Machine-learning estimates, not calculations

[ML-estimated HSE06] rutile GeO2 [P42/mnm], In on Ge's site next to interstitial Cl: binding energy (positive if they attract) (In_Ge(-1) + Cl_i(+1) → In_Ge–Cl_i(0)) = 0.7 eV
[ML-estimated HSE06] InGaZnO4 [P2/m], Br on the O site adjacent to Sc on the In site, modeled as an ordered alloy: binding energy (positive if they attract) (between neutral defects) = 0.11 eV
[estimated HSE06] m-HfO2, Be on the Hf site adjacent to Cu on the Hf site: binding energy (positive if they attract) (Be_Hf(-1) + Cu_Hf(-1) → Be_Hf–Cu_Hf(-2)) = 1.15 eV
[surrogate HSE06] HfZrO4 [Pc], Lu on the Zr site adjacent to interstitial Fe, modeled as an ordered alloy: binding energy (positive if they attract) (Lu_Zr(-1) + Fe_i(+3) → Lu_Zr–Fe_i(+2)) = 0.67 eV